* NaSbF4 (space group P2_13): ML-DFT-r2SCAN optical polarizability 6.8 Å³ per formula unit
* C6H15BrN3NaO3 (space group P31c): ML-DFT-HSE06 optical polarizability 20.1 Å³ per formula unit
* MgSc2Ga2O7 (space group P6_3mc): ML-DFT-HSE06 optical polarizability 15.1 Å³ per formula unit
* Zn2Ta2O7 (space group C2/m): ML-DFT-HSE06 optical polarizability 16.3 Å³ per formula unit
* Ba6SeO5 (space group C2/m): ML-DFT-HSE06 optical polarizability 34.7 Å³ per formula unit
* FeGa2(NO4)3 (space group C2): ML-r2SCAN+U and HSE06 optical polarizability 20.7 Å³ per formula unit
* SrAg2SnTe2Se2 (space group C2): ML-r2SCAN and r2SCAN+rVV10 optical polarizability 40.7 Å³ per formula unit
* AgFe(ThO3)2 (space group R-3): ML-r2SCAN+U and HSE06 optical polarizability 17.9 Å³ per formula unit